Surrogate-model predictions for known or invented materials.

[ML-r2SCAN, quasi-harmonic to first order] Al3Zn2GaAg8 intermetallic (P-6): direction-averaged linear expansion coefficient αL(300 K) computed with the r2SCAN functional = 20.5 ×10⁻⁶ K⁻¹